# ML estimates (not simulated directly)

[ML-r²SCAN+rVV10] amorphous P50Si50 at 2.172 g/cm³ (remark: a learned potential made the glass): Young's modulus = 78 GPa
[ML-DFT (r2SCAN)] elpasolite CrK2NaF6: average electron effective mass = 5 m_e
[ML-r²SCAN+rVV10 with HSE06 band edges] single-layer antimonene in contact with Cu(111) (remark: this method failed a lab check): barrier height ΦBn = 0.7 eV
[ML-DFT (r2SCAN)] Al5Sm3O12 in Ia-3d, No. 230 (remark: without LO-TO splitting): highest-frequency Γ mode without LO–TO splitting = 843 cm⁻¹
[ML-r²SCAN+rVV10] Pt(111) on a CrB4(001) substrate (remark: this method failed a lab check): work of separation per unit area = 4.8 J/m²
[ML-DFT (r2SCAN)] tetragonal barium tetrafluorostannate: modulus of rigidity = 16 GPa
[ML-r²SCAN+rVV10] single-layer HfS2 in contact with Hf(0001): ideal work of separation (unrelaxed) = 2.7 J/m²
[ML-DFT (r2SCAN)] LiBe15Zn3Pd5Pt3 in Pm: estimated energy band gap = 0.0 eV
[ML-DFT (r2SCAN)] W2Ba2N5 in C2/m, No. 12, v_{N}× defect, N-rich conditions: formation energy E_f = 2.1 eV
[ML-hybrid DFT (HSE06)] Gd2CaPo2F4 in I4/mmm, No. 139: estimated energy band gap = 1.6 eV
[ML-r²SCAN+U] TiCrCu4O6 in Cm, No. 8: average electron effective mass = 2.4 m_e
[ML-r²SCAN+rVV10 with HSE06 band edges] Si(110)/TaON(11-1): valence band lineup (Si measured from TaON) = 2.2 eV
[ML-DFT (r2SCAN)] Pb3Zn4Sr2F18 in P-31m, No. 162: estimated energy band gap = 5.0 eV
[ML-r²SCAN+rVV10] GaCa2SbSe5 in P-1, No. 2: estimated energy band gap = 1.5 eV
[ML-r²SCAN+rVV10] Rb2SiCl6 in Fm-3m, (100) surface: VBM depth below vacuum = 6.2 eV
[ML-DFT (r2SCAN)] Dy4SbSe3 in Pm-3m, No. 221: bulk modulus = 81 GPa
[ML-BEEF-vdW, on RPBE's structures] ZnMgSi16P2(10-10) in P6/mmm, No. 191: S adsorption energy (BEEF-vdW) = -1.5 eV
[ML-r²SCAN+rVV10] Bi(0001)–Na2O(111) interface (remark: this method failed a lab check): interface separation energy = 0.3 J/m²
[ML-DFT (r2SCAN)] PaPb2Rb3O6 in P-3m1, No. 164: heat of formation = -2.2 eV per atom
[ML-r²SCAN+rVV10] monolayer HfS2 on Ta(111): ideal work of separation (unrelaxed) = 2.4 J/m²
[ML-r²SCAN with HSE06 band edges] ordered Cd0.2Zn0.8S in I-4, No. 82, Pr_{Cd} defect (remark: further charges may be stable; 4f levels left out): (+/0) charge transition level above the VBM = 2.9 eV
[ML-DFT (r2SCAN)] ZnRu5Mg6 in Immm, No. 71: heat of formation = 0.0 eV per atom
[ML-r²SCAN+rVV10] Pt(111) on a TiC(100) substrate, lattice match 2 (remark: this method failed a lab check): work of separation per unit area = 3.4 J/m²
[ML-DFT (r2SCAN)] amorphous SiO2/HfO2 with an oxide layer of 75% Yb and 25% Ag (remark: a learned potential made the glass; this method failed a lab check; the HfO2 is largely crystalline): ΔVth = -0.59 V
[ML-DFT (r2SCAN)] ZrMo2 on an AlAs(110) substrate: interfacial energy σ = 0.6 J/m²
[ML-r²SCAN+rVV10] C13H15BrF4N2(1 0 0) in Cc, No. 9: VBM depth below vacuum = 5.6 eV
[ML-DFT (r2SCAN)] MoSc7B24O48 in P1, No. 1: hole effective mass mp* = 36 m_e
[ML-r²SCAN+rVV10] C16H16Cl4N2O6U in P-1, (010) surface: VBM depth below vacuum = 6.7 eV
[ML-HSE06 + spin-orbit coupling] GaSb0.5As0.5/Al0.5625In0.4375As interface, strained to In0.8125Al0.1875As (001) (remark: this method failed a lab check): conduction band lineup (In0.4375Al0.5625As measured from GaAs0.5Sb0.5) = 0.2 eV
[ML-r²SCAN+rVV10] SnBa4SiS8 in Pmc2_1, No. 26: bulk modulus = 40 GPa
[ML-r²SCAN with HSE06's shift] melt-quenched amorphous Ta13Te28Se59 (at.%) (remark: a learned potential made the glass; this method failed a lab check): estimated Tauc band gap = 1.0 eV
[ML-r²SCAN+rVV10 with HSE06 band edges] MnPt(101)/BaAu2O4(112) Schottky contact (remark: this method failed a lab check): barrier height ΦBn = 1.3 eV